Formula & Symmetry & Case & Theory & Remark & Result \\
\hline
Mg2Ga2O5 & C2 & at 300 K & ML-r²SCAN & - & isotopically pure lattice thermal conductivity 16 W/m-K \\
FrCu$_2$ICl$_2$ & P2$_1$/m, no. 11 & - & ML-r2SCAN+rVV10 & without LO-TO splitting & ω$_{max}$(Γ) 240 cm⁻¹ \\
non-crystalline FeZrB (atomic ratio Fe:Zr:B = 55:16:29) & - & - & ML-r²SCAN & a learned potential made the glass; the modulus is about 15% above a fully relaxed glass's & E-modulus 167 GPa \\
Hf$_2$CuAl$_3$ intermetallic & P6$_3$/mmc, no. 194 & (20$\bar{2}$1) surface & an ML model of the study of adsorption in HSE06+D4 (starting from r2SCAN+rVV10's structures) & - & CO adsorption energy (HSE06+D4) -2.7 eV \\